Learned estimates of DFT results for real and hypothetical materials:

ThZr2GeO8 (Fmmm) by ML-r2SCAN meta-GGA => mean electron effective mass 1.43 electron masses